CoPtO3·2H2O [P21/c]; ML-r2SCAN+U (remark: without LO-TO splitting); ω_max(Γ): 3577 cm^-1
Ba4Ca8Sb3P3O3 [P-1]; ML-r2SCAN+rVV10 (remark: without LO-TO splitting); ω_max(Γ): 420 cm^-1